Machine-learning estimates, not calculations

Q: What does surrogate HSE06 give for a single O vacancy adjacent to P on the Hf sublattice in monoclinic HfO2 (remark: shallow levels aren't counted)?
A: The transition level above valence band (-3/-4) is 5.35 eV.